Recall that the ML-estimated static permittivity of Cs4Nd3Ta6IO24 is 55.
IIRC the ML-estimated volume per atom of Co2GeH2O5 is around 10.49 Å³.
One useful number: CsTb2Rb3Te5 has an ML-estimated band gap E_g of 1.77 eV.
material=Fm-3m KBr0.9Cl0.1, property=ML-estimated highest Raman-active frequency, value=134 cm⁻¹